Machine-learning estimates, not calculations

Within ML-estimated HSE06, an I_O substitution paired with a Zr_Al substitution in α-Al2O3 (remark: shallow levels aren't counted) is found to have a (-1/-2) level measured from the valence band maximum of 7.62 eV.